At the ML-r2SCAN+rVV10 with HSE06 band edges level, a selenium-on-silicon antisite in Sr2SiSe4 in P21/m, monoclinic (remark: further charges may be stable) shows a (1+/0) CTL above the VBM of 0.67 eV. At the ML-r2SCAN with HSE06 band edges level, the yttrium vacancy in YAM (Y4Al2O9) (remark: further charges may be stable) shows a (1+/0) CTL above the VBM of 1.41 eV. At the ML-HSE06 level, chlorine on the oxygen site in perovskite GdScO3 (remark: further charges may be stable) shows a (1+/0) CTL above the VBM of 5.50 eV. According to ML-r2SCAN+rVV10 with HSE06 band edges, a gallium-on-sulfur antisite in CuCd2GaS4 in I-42m, tetragonal (remark: further charges may be stable) has a (1+/0) CTL above the VBM of 1.20 eV. According to ML-r2SCAN with HSE06 band edges, chlorine on the oxygen site in X1-Y2SiO5 (remark: further charges may be stable) has a (1+/0) CTL above the VBM of 5.56 eV. At the ML-r2SCAN+rVV10 with HSE06 band edges level, As vacancy in Sr3Al2As4 in C2/c (remark: further charges may be stable) shows a (1+/0) CTL above the VBM of 1.10 eV. At the ML-r2SCAN with HSE06 band edges level, oxygen on the selenium site in Ga2Se3 in Imm2, orthorhombic (remark: further charges may be stable) shows a (1+/0) CTL above the VBM of 0.02 eV. At the ML-DD-RSH-CAM level, the phosphorus vacancy in SrSn(PO4)2 in C2/c, monoclinic (remark: further charges may be stable) shows a (1+/0) CTL above the VBM of 3.91 eV.